ML estimates for known or invented materials.

ML-DFT-r2SCAN predicts that BaCaF4 (space group I41/amd) (at 300 K) has a κ_lat without phonon-isotope scattering of 2.98 W m⁻¹ K⁻¹.
ML-r2SCAN+rVV10 predicts that Sr5Sn2As4P2 (space group I-4m2) has a direction-averaged phonon thermal conductivity of the isotopically pure crystal at 300 K from the Boltzmann transport equation with r2SCAN of 1.47 W m⁻¹ K⁻¹.
ML-r2SCAN+rVV10 predicts that Ba5AlSnGeP5 (space group #8) (at a temperature of 300 K) has a κ_lat without phonon-isotope scattering of 1.35 W m⁻¹ K⁻¹.
ML-DFT-r2SCAN predicts that Cs3Au3Bi2 (space group #15) (temperature: 300) has a direction-averaged phonon thermal conductivity of the isotopically pure crystal at 300 K from the Boltzmann transport equation with r2SCAN of 0.240 W m⁻¹ K⁻¹.
ML-DFT-r2SCAN gives CaThWO6 (space group #163) (at a temperature of 300 K) a κ_lat without phonon-isotope scattering of 3.4 W m⁻¹ K⁻¹.
ML-DFT-r2SCAN predicts that ZnSO3 (space group #62) (at a temperature of 300 K) has a κ_lat without phonon-isotope scattering of 1.93 W m⁻¹ K⁻¹.
ML-r2SCAN+rVV10 gives ZnInPSe (space group R3m) a direction-averaged phonon thermal conductivity of the isotopically pure crystal at 300 K from the Boltzmann transport equation with r2SCAN of 14.9 W m⁻¹ K⁻¹.
ML-r2SCAN+rVV10 predicts that MnSiSe3 (space group #12) (at a temperature of 300 K) has a κ_lat without phonon-isotope scattering of 2.74 W m⁻¹ K⁻¹.
ML-DFT-r2SCAN gives K2Sc2ZrSe6 (space group #26) a direction-averaged phonon thermal conductivity of the isotopically pure crystal at 300 K from the Boltzmann transport equation with r2SCAN of 1.54 W m⁻¹ K⁻¹.
ML-DFT-r2SCAN predicts that Li2Sc2HfS6 (space group #12) (at a temperature of 300 K) has a κ_lat without phonon-isotope scattering of 2.70 W m⁻¹ K⁻¹.
ML-DFT-r2SCAN gives lanthanum zirconate pyrochlore (temperature: 300) a direction-averaged phonon thermal conductivity of the isotopically pure crystal at 300 K from the Boltzmann transport equation with r2SCAN of 2.30 W m⁻¹ K⁻¹.
ML-DFT-r2SCAN predicts that Li2CoN (space group #21) (at a temperature of 300 K) has a κ_lat without phonon-isotope scattering of 9.9 W m⁻¹ K⁻¹.
ML-r2SCAN+rVV10 predicts that Ba2GeP2 (space group #14) (at a temperature of 300 K) has a κ_lat without phonon-isotope scattering of 2.31 W m⁻¹ K⁻¹.
ML-DFT-r2SCAN gives K2NaLiMo6Se8 (space group #2) a direction-averaged phonon thermal conductivity of the isotopically pure crystal at 300 K from the Boltzmann transport equation with r2SCAN of 0.95 W m⁻¹ K⁻¹.
ML-DFT-r2SCAN gives C9H11Cl3N2O5 (space group #2) (at a temperature of 300 K) a κ_lat without phonon-isotope scattering of 1.27 W m⁻¹ K⁻¹.
ML-r2SCAN+rVV10 predicts that Hf2ZrSe6 (space group P-3m1) (at 300 K) has a κ_lat without phonon-isotope scattering of 7.0 W m⁻¹ K⁻¹.